# Neural-network predictions for materials that may not exist

formula	symmetry	method	remark	result
ZrNbN2	Cmce	ML-hybrid DFT (HSE06)	-	estimated band gap 0.00 eV
tetragonal Pa(110) on top of tetragonal BaCu2O2(100)	-	ML-r2SCAN+rVV10	this method failed a lab check	work of separation 2.07 J/m²
Ge–Sb–Te glass (10 at.% Ge, 20 at.% Sb and 70 at.% Te)	-	ML-r2SCAN+rVV10	a learned potential made the glass	density 5.74 g/cm³
Al3Cu2Ge2	C2/m, no. 12	ML-DFT (r2SCAN)	-	plasma frequency 6.09 eV